{"compound": "ThZn2Rb2SeS4", "space_group": "C2/m, #12", "system": "substitutional Hf on the Se site", "method": "an ML model of the study of a defect (r2SCAN, against HSE06's band edges)", "remark": "further charges may be stable", "defect's formation energy in mid-gap, under the growth that favours it [eV]": 2.72}
{"compound": "zinc thiogallate", "space_group": "I-4, #82", "system": "substitutional N on the S site, in the growth that favours it most", "method": "ML-r2SCAN with HSE06 band edges", "remark": "further charges may be stable", "formation energy with Fermi level in mid gap [eV]": 2.12}
{"compound": "Ge4TeSe3", "space_group": "Pmn2_1, #31", "system": "substitutional P on the Se site", "method": "an ML model of the study of a defect (r2SCAN+rVV10, against HSE06's band edges)", "remark": "further charges may be stable", "defect's formation energy in mid-gap, under the growth that favours it [eV]": 0.17}
{"compound": "CuAu-ordered copper aluminum disulfide", "system": "substitutional Mg on the Cu site, in the growth that favours it most", "method": "ML-r2SCAN with HSE06 band edges", "remark": "further charges may be stable", "formation energy with Fermi level in mid gap [eV]": 0.83}
{"compound": "CsRbCN2", "space_group": "Cm", "system": "P on N's site, in the growth that favours it most", "method": "ML-r2SCAN with HSE06 band edges", "remark": "further charges may be stable", "formation energy with Fermi level in mid gap [eV]": 1.70}
{"compound": "Mg2BrCl3", "space_group": "R-3m", "system": "V on Mg's site, in the growth that favours it most", "method": "ML-r2SCAN+rVV10 with HSE06 band edges", "remark": "further charges may be stable", "formation energy with Fermi level in mid gap [eV]": 0.55}
{"compound": "BiSb3Te6", "space_group": "Cm, #8", "system": "substitutional F on the Te site, in the growth that favours it most", "method": "ML-r2SCAN+rVV10 with HSE06 band edges", "remark": "further charges may be stable", "formation energy with Fermi level in mid gap [eV]": 1.18}
{"compound": "CdBa5O6", "space_group": "C2/m, #12", "system": "Ba interstitial, in the growth that favours it most", "method": "ML-r2SCAN with HSE06 band edges", "remark": "further charges may be stable", "formation energy with Fermi level in mid gap [eV]": 3.20}
{"compound": "Zn3TmGe3Sb6P5", "space_group": "Iba2, #45", "system": "Sb vacancy defect, in the growth that favours it most", "method": "ML-r2SCAN+rVV10 with HSE06 band edges", "remark": "further charges may be stable", "formation energy with Fermi level in mid gap [eV]": 1.41}
{"compound": "bismuth sulfide", "space_group": "C2/m, #12", "system": "F interstitial", "method": "an ML model of the study of a defect (r2SCAN+rVV10, against HSE06's band edges)", "remark": "further charges may be stable", "defect's formation energy in mid-gap, under the growth that favours it [eV]": 0.60}
{"compound": "AlCdSbTe", "space_group": "R3m, #160", "system": "substitutional N on the Te site, in the growth that favours it most", "method": "ML-r2SCAN+rVV10 with HSE06 band edges", "remark": "further charges may be stable", "formation energy with Fermi level in mid gap [eV]": 3.20}
{"compound": "germanium phosphide", "space_group": "C2/m, #12", "system": "H interstitial", "method": "an ML model of the study of a defect (r2SCAN+rVV10, against HSE06's band edges)", "remark": "further charges may be stable", "defect's formation energy in mid-gap, under the growth that favours it [eV]": 1.54}